Surrogate-model predictions

Calculations on R-3c Fe2O3(10-11) on Pnma Ca2Sn(100) with ML-predicted r2SCAN+rVV10 yield an ideal work of separation (W_sep) of 2.6 J/m2.
With ML-predicted r2SCAN+rVV10, we obtain for trigonal MgAl2C2(0001) on top of SiO2(101) [I-42d] an ideal work of separation (W_sep) of 1.38 J/m2.